Predictions of a model fitted to DFT (not simulated directly).

At the ML-DFT-r2SCAN level, the (11-1) face of Hf4Au3CuO8 (space group Cc) shows a surface energy of 1.02 J/m².